# Properties predicted by machine learning for real and hypothetical materials (not calculations)

ML-HSE06 run on monoclinic Ca1 Ce1 Ge1 O5 (C2/c), interstitial O (remark: further charges may be stable) finished: transition level above valence band (+1/0) = 1.31 eV
ML-DD-RSH-CAM run on monoclinic Mg2 O8 Pt3 (C2/m), interstitial Pt (remark: further charges may be stable) finished: transition level above valence band (+1/0) = 2.63 eV